Surrogate-model predictions

{"compound": "Ca3SnO(110)/ScF3(110) stack", "method": "surrogate r²SCAN+rVV10", "work of separation per unit area [J m-2]": 0.83}
{"compound": "IrSi(101)/CuGaSe2(101) stack", "method": "surrogate r²SCAN+rVV10", "remark": "this method failed a lab check: work of separation", "work of separation per unit area [J m-2]": 1.29}
{"compound": "ThO2(110) covered by Ta(110)", "method": "surrogate r²SCAN+rVV10", "remark": "this method failed a lab check: a work of adhesion's change between two substrates", "interface separation energy [J m-2]": 1.6}
{"compound": "YF3(101)/YI3(0001) stack", "method": "surrogate r²SCAN+rVV10", "work of separation per unit area [J m-2]": 0.19}
{"compound": "Hf3AlN(001)/Sr2TiO4(110) stack", "method": "surrogate r²SCAN+rVV10", "remark": "this method failed a lab check: work of separation", "work of separation per unit area [J m-2]": 1.62}
{"compound": "I4/mcm Nb5Ge3(110) on P63/mmc Zr(10-11)", "method": "surrogate r²SCAN+rVV10", "work of separation per unit area [J m-2]": 3.72}
{"compound": "NbAs2(001)/K2Se3(110) stack", "method": "surrogate r²SCAN+rVV10", "remark": "this method failed a lab check: work of separation", "work of separation per unit area [J m-2]": 1.41}
{"compound": "Ge(100)/MgSb2O6(100) stack", "method": "surrogate r²SCAN+rVV10", "work of separation per unit area [J m-2]": 1.64}
{"compound": "Sr(0001)/K2PtS2(001) stack", "method": "surrogate r²SCAN+rVV10", "remark": "this method failed a lab check: work of separation", "work of separation per unit area [J m-2]": 0.45}
{"compound": "Fm-3m LiI(100) on Pa-3 PtP2(100)", "method": "surrogate r²SCAN+rVV10", "work of separation per unit area [J m-2]": 0.58}
{"compound": "PrCd(110)/PtSe2(0001) stack", "method": "surrogate r²SCAN+rVV10", "work of separation per unit area [J m-2]": 1.53}
{"compound": "Co2Si(101)/Y2Si2O7(010) stack", "method": "surrogate r²SCAN+rVV10", "remark": "this method failed a lab check: work of separation", "work of separation per unit area [J m-2]": 1.78}